About these data: all values are estimated by a machine-learned model of the named method and are neither calculated nor measured. Some random noise has been added.

With the ML-estimated HSE06 hybrid DFT functional, the binding energy (positive if they attract) (between neutral defects) for Bi on As's site next to Mo on Al's site in zinc-blende AlAs (F-43m) works out to about 0.1 eV.
The ML-estimated HSE06 hybrid DFT value of the binding energy (positive if they attract) (between neutral defects) for a strontium atom occupying a hafnium lattice site neighboring a silicon-site vacancy in HfSiO4 (hafnium silicate) (I41/amd) is 2.2 eV.
ML-estimated HSE06 hybrid DFT E$_{b}$ (energy cost of separating the pair) for neutral defects for tin at a substitutional site next to fluorine in an interstitial position (Sn$_{Ge}$–F$_{i}$) in diamond-cubic Ge: 1.03 eV.
Here the work of separation for ZrO2-terminated BaZrO₃(001) coated with Ag(111), with carbon impurities at 1.1e15 cm⁻² at the boundary (remark: this method failed a lab check: a work of adhesion's change between two substrates) is given by ML-estimated r2SCAN+rVV10 as 0.85 J/m².
For the pair binding energy (energy of the isolated neutral defects minus that of the neutral pair) for the nearest-neighbour configuration of vanadium at a site normally held by Te and a single aluminum atom replacing Te in MoTe₂ monolayer, the ML-estimated HSE06 hybrid DFT value is about 0.7 eV.
Here the relaxed work of adhesion for the Au(111)-on-TiN(001) interface carrying oxygen at 0.92 monolayer coverage (remark: not checked against measurements) is given by ML-estimated r2SCAN meta-GGA as 0.0 J/m².
Estimated interfacial segregation energy (energy at the preferred interface site, taking the semiconductor interior as zero) for the boron interstitial at the interface that Si(111) forms with PtGe (MnP type) (remark: an idealized interface) (ML-estimated r2SCAN meta-GGA): -1.95 eV.
